Surrogate-model predictions

Task: estimate the surrogate HSE06 result for Sc at a Si site paired with an O atom at an interstitial site in 4H-SiC in P63mc.
Answer: fixed-charge binding energy for Sc_Si(0) + O_i(0) → Sc_Si–O_i(0) 1.33 eV

Task: estimate the ML-predicted HSE06 result for C on O's site next to interstitial Fe in HfO2 in Pca21.
Answer: binding energy (positive if they attract) (C_O(-2) + Fe_i(+1) → C_O–Fe_i(-1)) 1.26 eV